Surrogate-model predictions

{"compound": "monoclinic ZrO2", "space_group": "P21/c", "system": "Ag on Zr's site next to Si on Zr's site", "method": "ML-HSE", "remark": "shallow levels aren't counted", "transition level above valence band (-2/-3) [eV]": 2}
{"compound": "4H-SiC", "space_group": "P63mc", "system": "Al on Si's site next to K on C's site", "method": "ML-estimated HSE", "binding energy (positive if they attract) (between neutral defects) [eV]": 2.37}
{"compound": "rutile titania", "system": "interstitial N complexed with interstitial K", "method": "ML-estimated HSE", "binding energy (positive if they attract) (between neutral defects) [eV]": 1.58}
{"compound": "aluminum nitride", "system": "C dopant on an Al site complexed with an As dopant on a N site", "method": "surrogate HSE", "binding energy (positive if they attract) (As_N(0) + C_Al(0) → As_N–C_Al(0)) [eV]": 2.31}
{"compound": "zircon-type hafnium orthosilicate", "space_group": "I4₁/amd, #141", "system": "Cdᵢ migration, q = +2", "method": "ML-estimated HSE", "migration barrier [eV]": 0.17}
{"compound": "gallium(III) nitride", "system": "Ba dopant on a Ga site complexed with a B dopant on a Ga site", "method": "estimated HSE", "remark": "shallow levels aren't counted", "transition level above valence band (0/-1) [eV]": 1.34}
{"compound": "α-quartz silicon dioxide", "space_group": "P3₂21, #154", "system": "interstitial F complexed with a S dopant on an O site", "method": "surrogate HSE", "binding energy (positive if they attract) (S_O(0) + F_i(-1) → S_O–F_i(-1)) [eV]": 0.57}
{"compound": "bixbyite indium(III) oxide", "space_group": "Ia-3, #206", "system": "Mg dopant on an In site complexed with a Li dopant on an In site", "method": "ML-predicted HSE", "binding energy (positive if they attract) (Li_In(-2) + Mg_In(-1) → Li_In–Mg_In(-3)) [eV]": -0.76}